* PoSr<sub>2</sub>Te [Fm-3m, cubic], temperature: 300: ML-DFT (r2SCAN) mean lattice thermal conductivity with one isotope of each element at 300 K by the Boltzmann equation in r2SCAN 5.8 W/(m K)